Estimates, from a fitted model

Columns: ML-estimated thermal conductivity κ [W m⁻¹ K⁻¹]; ML-estimated formation energy [eV/atom]
CeGaOS2 1.69 -2.20
CoTbW 8.4 -0.09
Bi2NaO11P3 1.62 -2.17
PbZnO2 2.01 -1.35
As4Ce2Rh7 4.32 -0.86
LaO2Ti3V 3.05 -1.79
Pb2Cu(TmSe3)2 0.70 -1.16
In0.8Sm0.2BO3 4.40 -2.53